Machine-learning estimates, not calculations

* diamond (C), Br-on-C substitution with Ni substituting for C as its nearest neighbour: ML-predicted HSE06 (remark: shallow levels aren't counted) transition level for +2/+1 relative to the VBM 0.96 eV
* θ-Al2O3 in C2/m, first-neighbour pair formed by a single W atom replacing Al and Ga at a site normally held by Al: ML-predicted HSE06 (remark: shallow levels aren't counted) (+2/+1) level measured from the valence band maximum 2.75 eV
* α-quartz SiO2 in P3221, interstitial Na next to interstitial vanadium (V, which isn't a vacancy): ML-hybrid DFT (HSE06) (remark: shallow levels aren't counted) transition level above valence band (+1/0) 5.23 eV
* bixbyite Y2O3, C on Y's site next to Si on O's site: surrogate HSE06 (remark: shallow levels aren't counted) ε(+3/+1) − E_V 2.97 eV
* HfSiO4 in I41/amd, nearest-neighbour configuration of a vacancy left by a missing O atom and Mo on the Si sublattice: estimated HSE06 (remark: shallow levels aren't counted) -1/-2 level, VBM-referenced 5.67 eV
* rock-salt MgO, substitutional Nb on the Mg sublattice paired with a K interstitial: estimated HSE06 (remark: shallow levels aren't counted) +1/0 charge-state transition energy above the VBM 6.18 eV
* monoclinic ZrO2, nearest-neighbor pair of interstitial K and Mg at a Zr site: ML-estimated HSE06 (remark: shallow levels aren't counted) +1/-1 level relative to the VBM 1.13 eV
* monoclinic HfO2 in #14, defect pair of Na on the Hf site and an interstitial vanadium atom: ML-hybrid DFT (HSE06) (remark: shallow levels aren't counted) transition level above valence band (+2/0) 0.86 eV